| Formula | Symmetry | Case | Method | Remark | Result |
|---|---|---|---|---|---|
| 1L-PtSe2 contacted by Al(111) | - | - | ML-r2SCAN+rVV10 with HSE06 band edges | this method failed a lab check | electron barrier 0.8 eV |
| Mg-Ni compound MgNi7 | #225 | - | ML-r²SCAN | - | energy of formation 0.0 eV/atom |
| Nb6Ni6Ge2Te13Ir12 | #127 | - | ML-r²SCAN | - | predicted band gap 0.0 eV |
| magnesium scandium nitride MgScN2 | #166 | - | ML-r²SCAN | - | shear modulus 99 GPa |
| cesium dysprosium mercury telluride CsDyHgTe3 | #63 | - | ML-r2SCAN+rVV10 | - | hole mass 0.4 m_e |
| non-crystalline 63Ta2O5–37B2O3 (mol%) | - | - | ML-r2SCAN+rVV10 | a learned potential made the glass | density 5.9 g/cm³ |
| Na4Zn5Ag6Br12F8 | #127 | - | ML-HSE06 | - | predicted band gap 2.9 eV |
| Cu2GeSb (11-20) | #187 | - | ML-r²SCAN | - | surface energy 0.7 J/m2 |
| ZnCl2(110)/cubic ZrO2(111) heterostructure | - | - | ML-r2SCAN+rVV10 with HSE06 band edges | - | valence offset (film less substrate) -0.1 eV |
| chromium zirconium nitride CrZr3N6 | #36 | - | ML-r²SCAN | - | shear modulus 84 GPa |
| YScZn | P63/m | - | ML-r²SCAN | - | bulk modulus 58 GPa |
| Ge/Hg0.5Zn0.5S0.875Se0.125 on GaAs(001) | - | - | ML-HSE06 with spin–orbit coupling | this method failed a lab check | hole barrier from the first layer into the second 1.3 eV |
| Rh | #225 | dilute V impurity | ML-r²SCAN | - | heat of solution from its element -1.7 eV |
| film of BaNb7O9(001) on SrTe(100) | - | - | ML-r2SCAN+rVV10 with HSE06 band edges | this method failed a lab check | electron barrier 1.0 eV |
| zirconium lithium oxide ZrLiO4 | #14 | - | ML-r2SCAN+U and HSE06 | - | static permittivity 17 |
| NaBi(SO4)2 | #11 | - | ML-r²SCAN | - | mean electron mass 1.5 m_e |
| P42/nmc ZrO2(001) on Pbcm TlF(100) | - | - | ML-r2SCAN+rVV10 with HSE06 band edges | - | valence offset (film less substrate) -2.3 eV |
| non-crystalline 81CaO–19Nb2O5 (mol%) | - | - | ML-r2SCAN+rVV10 | a learned potential made the glass | density 3.7 g/cm³ |
| non-crystalline Si0.57Al0.43O1.254N0.354 | - | - | ML-r²SCAN | a learned potential made the glass | formation energy -2.5 eV/atom |
| BiZn6IO12 (0001) | #148 | from the bulk band edges | ML-r²SCAN | - | ionization energy 7.0 eV |
| GaAs/In0.375Al0.625P0.9375Sb0.0625 heterojunction, strained to In0.25Al0.75As (001) | - | - | ML-HSE06 with spin–orbit coupling | this method failed a lab check | hole barrier from the first layer into the second 0.6 eV |
| Mg3Se2Te | #71 | - | ML-HSE06 | - | electronic permittivity 6.5 |
| NaCdBi | Pnma | - | ML-r²SCAN | - | mean linear thermal expansion at 300 K 24 ppm/K |
| RuBi/a-HfO2 stack | - | - | ML-r²SCAN | a learned potential made the glass; this method failed a lab check | effective work function 4.4 eV |
| Rh(111) on polar orthorhombic hafnia-structured ZrO2(100) | - | - | ML-r2SCAN+rVV10 with HSE06 band edges | - | electron barrier 2.0 eV |
| a-W45Co55 | - | - | ML-r²SCAN | a learned potential made the glass; the modulus is about 15% above a fully relaxed glass's | Young's modulus 200 GPa |
| amorphous Ta0.6Ge0.4O1.67N0.42 on GaN | - | - | ML-r2SCAN with hybrid band edges | a learned potential made the glass; this method failed a lab check | electron barrier 1.1 eV |
| amorphous Hf39Al33Zr21Si7 oxynitride with 11% N | - | - | ML-r2SCAN+rVV10 | a learned potential made the glass | Young's modulus 148 GPa |
| Sn in Ta at 800 K | - | - | ML-r²SCAN | - | free energy of segregation to grain boundaries -0.4 eV |
| Mo-Co-Pd compound MoCoPd2 | #63 | - | ML-r²SCAN | - | energy of formation 0.0 eV/atom |
| Cu-Pt compound CuPt | #166 | (01-15) facet | ML-r²SCAN | - | surface energy 1.8 J/m2 |
| CaZnGe2Se6 bilayer | - | - | ML-r2SCAN+rVV10 | this method failed a lab check | work of separation 0.27 J/m² |